A fitted model's guesses

Pm-3m SrZrO3(110) on Fm-3m Cs2GeF6(110); ML-r2SCAN+rVV10; interfacial dipole energy 1.1 eV
Fm-3m SrS(100) on Pm-3m BaSnO3(110), fit 2; ML-r2SCAN+rVV10; interfacial dipole energy -0.4 eV
rhombohedral B13C2(01-12)/rhombohedral In6WO12(12-3-1) stack; ML-r2SCAN+rVV10; interfacial dipole energy 0.9 eV
Fm-3m MgO(100) on I-42d CdSiAs2(110); ML-r2SCAN+rVV10; interfacial dipole energy -0.7 eV
rhombohedral AlF3(10-11)/tetragonal K2HgO2(001) stack; ML-r2SCAN+rVV10; interfacial dipole energy 1.1 eV
Im-3 IrAs3(110) on F-43m BP(110); ML-r2SCAN+rVV10; interfacial dipole energy -0.9 eV
R-3c LaAlO3(11-20) on Pnma LaScO3(001); ML-r2SCAN+rVV10; interfacial dipole energy 0.6 eV
I4/mmm Ba2PbO4(001) on F-43m SiC(110), fit 2; ML-r2SCAN+rVV10; interfacial dipole energy -3.0 eV
tetragonal SnO(001)/tetragonal La2O2Te(102) stack; ML-r2SCAN+rVV10; interfacial dipole energy 0.7 eV
Ibam Na3AgO2(112) on Pm-3m KMnF3(110); ML-r2SCAN+rVV10; interfacial dipole energy -1.6 eV
tetragonal Ba4Sb2O(001)/tetragonal Ba2ZrO4(001) stack; ML-r2SCAN+rVV10; interfacial dipole energy 1.6 eV
Fm-3m PbTe(100) on Pm-3m BaSnO3(110), fit 2; ML-r2SCAN+rVV10; interfacial dipole energy 0.0 eV